Estimated by a model fitted to DFT

According to surrogate HSE06, the Mo_Hf-Cu_i complex in monoclinic HfO2 has a binding energy with pair and constituents neutral of 1.21 eV.
At the surrogate r2SCAN level, F_O with a neighbouring V_O, q = +3 in TiO2 (anatase) shows a migration enthalpy of 1.35 eV.
According to ML-predicted HSE, a pair made of Mo at the Ga position and a vanadium interstitial defect in cubic GaAs (remark: shallow levels aren't counted) has a trap level E_t − E_v (0/-1) of 1.32 eV.
At the ML-HSE06 level, the In_B-Ni_i complex in cubic BN (remark: shallow levels aren't counted) shows a -1/-2 ionization level above the VBM of 5.42 eV.
According to ML-predicted HSE06, Nb on the Zr sublattice immediately neighbouring Be occupying one Zr site in monoclinic ZrO2 has an energy gain upon Be_Zr(-2) + Nb_Zr(0) → Be_Zr–Nb_Zr(-2) of 0.18 eV.
At the surrogate HSE06 level, C replacing an O atom next to Cl in place of one O atom in B4 ZnO shows a fixed-charge binding energy for C_O(0) + Cl_O(+1) → C_O–Cl_O(+1) of 0.23 eV.
According to estimated HSE06, Si on the Ga site paired with the Ga vacancy in wurtzite GaN [P63mc] has a binding energy (positive if they attract) (between neutral defects) of 2.66 eV.
At the ML-r2SCAN level, interstitial He diffusion in CoSi2 [Fm-3m] (fluorite-type) shows a diffusion barrier of 0.28 eV.
According to ML-predicted HSE06, the Sr_Si-F_i complex in low quartz (SiO2) (remark: shallow levels aren't counted) has a ε(0/-1) − E_V of 2.34 eV.
At the ML-estimated HSE06 level, Cl on As's site next to a vacancy of B in cubic BAs [F-43m] shows an energy lowering upon pairing, Cl_As(+1) + v_B(-2) → Cl_As–v_B(-1) of 3.46 eV.
According to surrogate HSE06, interstitial Fe next to interstitial Mn in diamond cubic Si [Fd-3m] has a binding energy of the pair in charge state 0 of 0.57 eV.
According to ML-estimated HSE06, the Sc_Hf-V_Zr pair in HfZrO4 [Pc] (an ordered alloy) (remark: shallow levels aren't counted) has a (0/-1) level measured from the valence band maximum of 1.11 eV.
According to surrogate HSE06, a vacancy of Al next to interstitial Mn in wurtzite AlN (remark: shallow levels aren't counted) has a (+2/+1) level measured from the valence band maximum of 1.45 eV.
According to estimated HSE06, the Ca_Si-H_i pair in β-Si3N4 [P63/m] has a binding energy associated with Ca_Si(-2) + H_i(-1) → Ca_Si–H_i(-3) of -0.7 eV.
At the ML-estimated HSE06 level, the C_Ge-Mg_Si pair in zinc-blende SiGe [F-43m] (an ordered alloy) (remark: shallow levels aren't counted) shows a ε(0/-1) referenced to the valence band edge of 0.14 eV.
According to ML-estimated HSE06, the nearest-neighbour pair of B occupying one Si site and one Ni atom in an interstitial position in 4H-SiC [P63mc] has a binding energy (positive if they attract) (B_Si(0) + Ni_i(+1) → B_Si–Ni_i(+1)) of 1.94 eV.